Estimated by a model fitted to DFT

Cmcm Zr₃AlN (001)/Ccce AuSn₄ (001) interface
functional: ML-r2SCAN+rVV10
ideal work of separation: 2.11 J m⁻²

Fd-3m ZrW₂ (110)/Pm-3m Po (100) interface
functional: ML-r2SCAN+rVV10
ideal work of separation: 2.85 J m⁻²

R-3m YOF(0001) on P-3m1 AgScSe2(10-10)
functional: ML-r2SCAN+rVV10
ideal work of separation: 0.8 J m⁻²

Pm-3m PdCu3(110) on Pnnm RuSb2(110)
functional: ML-r2SCAN+rVV10
remark: this method failed a lab check: work of separation
ideal work of separation: 2.52 J m⁻²

C2/c Ta₂O₅ (110)/F-43m AlP (110) interface
functional: ML-r2SCAN+rVV10
ideal work of separation: 0.87 J m⁻²

Pm-3m Pd₃Sn (111)/P6₃/mmc CuS (0001) interface
functional: ML-r2SCAN+rVV10
ideal work of separation: 1.58 J m⁻²

R-3m MoB₂ (01-12)/Fd-3m LaPt₂ (110) interface
functional: ML-r2SCAN+rVV10
ideal work of separation: 3.06 J m⁻²

P-1 Bi4O7(010) on Fm-3m Na2S(111)
functional: ML-r2SCAN+rVV10
ideal work of separation: 1.01 J m⁻²

Pm-3m ScPt₃ (100)/P-4m2 InGaP₂ (100) [zincblende (110)] interface
functional: ML-r2SCAN+rVV10
remark: this method failed a lab check: work of separation
ideal work of separation: 2.8 J m⁻²

Pm-3m Cu₃Au (110)/Fm-3m Co (111) interface
functional: ML-r2SCAN+rVV10
ideal work of separation: 2.99 J m⁻²

P4/mmm BaNb₇O₉ (001)/Fd-3m Fe₃O₄ (100) interface
functional: ML-r2SCAN+rVV10
ideal work of separation: 2.02 J m⁻²

P63/mmc NiSb(0001) on Fd-3m Si(111)
functional: ML-r2SCAN+rVV10
remark: this method failed a lab check: work of separation
ideal work of separation: 3.77 J m⁻²

I4₁md NbAs (101)/Im-3m Li (110) interface
functional: ML-r2SCAN+rVV10
ideal work of separation: 2.37 J m⁻²

Cccm SrGa2Te4(110) on Pnma Ca3AsN(110)
functional: ML-r2SCAN+rVV10
ideal work of separation: 1.22 J m⁻²

P4/mmm CuAu (110)/C2/m Pt₃Si (10-1) interface
functional: ML-r2SCAN+rVV10
ideal work of separation: 2.82 J m⁻²

Pnma SrHfO₃ (010)/Pnma Li₃PO₄ (101) interface
functional: ML-r2SCAN+rVV10
ideal work of separation: 1.35 J m⁻²

Pm-3m LuMg (110)/Pm-3m VTc (110) interface
functional: ML-r2SCAN+rVV10
ideal work of separation: 3.58 J m⁻²

Fm-3m Ir (111)/Fm-3m Rb₂O (100) interface
functional: ML-r2SCAN+rVV10
remark: this method failed a lab check: work of separation
ideal work of separation: 0.79 J m⁻²

Fm-3m ThN (100)/I222 Ag₂BaSnSe₄ (001) interface
functional: ML-r2SCAN+rVV10
remark: this method failed a lab check: work of separation
ideal work of separation: 1.59 J m⁻²

Cmcm Hf3AlN(001) on P4/mmm PdHg(101)
functional: ML-r2SCAN+rVV10
ideal work of separation: 2.97 J m⁻²

R-3m PtCoO₂ (0001)/P6₃/mcm Nb₅N₆ (0001) interface
functional: ML-r2SCAN+rVV10
ideal work of separation: 4.07 J m⁻²

P2₁3 PdGa (110)/P6₃/mmc Nb₂GaC (10-10) interface
functional: ML-r2SCAN+rVV10
ideal work of separation: 2.27 J m⁻²

Ca (001) in contact with Ta-terminated tungsten carbide-structured TaN (10−12)
functional: ML-r2SCAN+rVV10
remark: this method has passed no lab check, and failed one on pairs that react
ideal work of separation: 2.29 J m⁻²

Fd-3m ZrMo₂ (111)/Pm-3m HfIr₃ (100) interface
functional: ML-r2SCAN+rVV10
ideal work of separation: 6.26 J m⁻²